# Values estimated by a neural network (not first-principles results)

formula & symmetry & case & functional & remark & result \\
\hline
bcc wolfram & - & Zn in dilute solid solution & ML-r2SCAN meta-GGA & - & solution energy relative to the elemental solute 1.23 eV \\
Hg2Te3 & R-3m & neutral Hg vacancy, Hg-rich & ML-r2SCAN+rVV10 & - & energy of formation 0.89 eV \\
As4 Bi8 C15 Hf2 Nb1 & Pm & - & ML-DFT (PBEsol) & - & compression modulus 59 GPa \\
In$_{0.5625}$Al$_{0.25}$Ga$_{0.1875}$As/In$_{0.5}$Al$_{0.375}$Ga$_{0.125}$As heterostructure on InP(110) & - & - & ML-HSE06 + spin-orbit coupling & this method failed a lab check & valence band discontinuity ΔE$_v$ (positive if higher in In$_{0.5625}$Al$_{0.25}$Ga$_{0.1875}$As) 0.07 eV \\
ordered Mg$_{0.25}$Cd$_{0.75}$Te & P$\bar{4}$m2 & Te-on-Mg antisite defect (TeMg) & ML-r2SCAN+rVV10 with HSE06 band edges & further charges may be stable & (1+/0) thermodynamic transition level above the valence band edge 0.52 eV \\
Ba6 Pd2 S15 Si2 & I4/mcm & - & ML-r2SCAN+rVV10 & - & hole eff. mass 3.21 m_e \\
film of crystalline TaSr on ZrO$_2$, with 2 interfacial O atoms per nm² & - & - & ML-r2SCAN meta-GGA & a learned potential made the glass; this method failed a lab check & EWF 3.45 eV \\
Ga$_{0.6}$In$_{0.4}$O$_{1.5}$/single-layer MoTe$_2$ insulator-semiconductor interface & - & - & ML-r2SCAN with hybrid band edges & a learned potential made the glass; this method failed a lab check & ΔE$_c$ (Ga$_{0.6}$In$_{0.4}$O$_{1.5}$ relative to MoTe$_2$) -0.88 eV \\
SiO$_2$/HfO$_2$ (amorphous, oxide dipole layer with Zr/Po = 75/25) & - & - & ML-r2SCAN meta-GGA & a learned potential made the glass; this method failed a lab check; the HfO2 is largely crystalline & ΔV$_T$ -0.532 V \\
Co1 Cu3 Pt4 & P$\bar{4}$m2 & - & ML-r2SCAN meta-GGA & - & plasma frequency ω$_p$ 5.46 eV \\
Ac1 In1 Te3 & R3m & neutral missing Te atom (VTe), Te-rich & ML-r2SCAN+rVV10 & - & energy of formation 1.58 eV \\
amorphous Ta0.6Y0.4O2.1 on Si3Ge & - & - & ML-r2SCAN with hybrid band edges & a learned potential made the glass; this method failed a lab check & ΔE$_c$ (Ta$_{0.6}$Y$_{0.4}$O$_{2.1}$ relative to Si$_3$Ge) 1.26 eV \\
a-TeO$_2$-ZrO$_2$-SiO$_2$-ZnO (molar ratio 29:29:26:16) & - & - & ML-r2SCAN+rVV10 & a learned potential made the glass & elastic modulus 70 GPa \\
wurtzstannite copper zinc tin sulphide & - & N on the S site (NS) & ML-HSE06 hybrid DFT & further charges may be stable & acceptor ionization energy (0/1-) 0.47 eV \\
Cu4 Mn1 O6 Pb1 & C2 & - & ML-r2SCAN meta-GGA & - & hole eff. mass 2.73 m_e \\
single-layer WSe$_2$ supported on RuO$_2$(110) & - & - & ML-r2SCAN+rVV10 with HSE06 band edges & this method failed a lab check & n-type Schottky barrier height 1.63 eV \\
Cu2 Te4 V1 & I$\bar{4}$2m & temperature: 300 & ML-r2SCAN+rVV10 & - & mean κ$_{lat}$ at 300 K with no phonon–isotope scattering (r2SCAN phonon BTE) 3.3 W m⁻¹ K⁻¹ \\
a-Se$_{57}$Te$_{30}$Sb$_{13}$ & - & - & ML-r2SCAN+D3 & a learned potential made the glass & formation energy per atom 0.01 eV per atom \\
BaCaIn2Pt2 & F-43m & - & ML-r2SCAN meta-GGA & - & estimated electronic band gap 0.00 eV \\
In1 Li1 N4 Si2 & Pc & - & ML-HSE06 hybrid DFT & - & estimated electronic band gap 4.19 eV \\
Hf1 Pd1 Zn11 & C2/m & - & ML-r2SCAN meta-GGA & - & estimated electronic band gap 0.00 eV \\
Bi2MnScO6 & P21/c & (100) surface & ML-r2SCAN meta-GGA & - & surface energy γ 0.80 J/m^2 \\
P21 HfZrO4(001) [ferroelectric hafnia (100)] on Fd-3m MgSc2S4(110) & - & - & ML-r2SCAN+rVV10 with HSE06 band edges & - & valence band discontinuity ΔE$_v$ (positive if higher in HfZrO$_4$) -2.06 eV \\
Cl3 Ga1 O9(10$\bar{1}$0) slab & P6$_3$ & from the bulk band edges & ML-r2SCAN meta-GGA & - & valence band maximum below the vacuum level 9.30 eV \\
a-Ta$_2$O$_5$-Al$_2$O$_3$-HfO$_2$ (molar ratio 68.5:16.7:14.8) & - & - & ML-r2SCAN+rVV10 & a learned potential made the glass & gravimetric density 7.11 g/cm3 \\
TlZn2FeSe4 & I-42m & - & ML-r2SCAN meta-GGA & - & mean κ$_{lat}$ at 300 K with no phonon–isotope scattering (r2SCAN phonon BTE) 1.42 W m⁻¹ K⁻¹ \\
ZnSeTe (31.25% Te)/MgSSe (56.25% Se) heterostructure on AlAs$_{0.875}$Sb$_{0.125}$(001) & - & - & ML-HSE06 + spin-orbit coupling & this method failed a lab check & conduction band discontinuity ΔE$_c$ (positive if higher in MgS$_{0.4375}$Se$_{0.5625}$) 0.36 eV \\
CuNi2TeO6 & P21 & - & ML-HSE06 hybrid DFT & - & estimated electronic band gap 2.96 eV \\
Ga1 Rh1 Y1 & Pnma & - & ML-HSE06 hybrid DFT & - & estimated electronic band gap 0.00 eV \\
MoB on BAs(001) & - & - & ML-r2SCAN meta-GGA & - & interfacial energy 1.96 J/m^2 \\
Ca2 Fe3(01$\bar{1}$2) slab & R$\bar{3}$m & - & ML-DFT (PBEsol) & - & surface energy γ 0.92 J/m^2 \\
amorphous Pb32W29Ag24Ga15 oxide & - & - & ML-r2SCAN+rVV10 & a learned potential made the glass & gravimetric density 7.30 g/cm3 \\